Machine-learning estimates for known or invented materials.

We ran ML-r2SCAN on Mn3TlC (space group Pm-3m) and found that its predicted Eg is 0.00 eV.
When Pt₅Al (space group Cmmm, No. 65) is calculated with ML-r2SCAN, the formation energy per atom is -0.48 eV per atom.